BaSiBi2 in P21
functional: ML-DFT-r2SCAN
formation energy per atom: -0.46 eV atom⁻¹

amorphous silicon hafnium boron oxide (Hf/(Si+Hf+B) = 0.22, B/(Si+Hf+B) = 0.1)
functional: ML-r2SCAN with HSE06's shift
remark: a learned potential made the glass; this method failed a lab check
predicted Tauc gap: 6.39 eV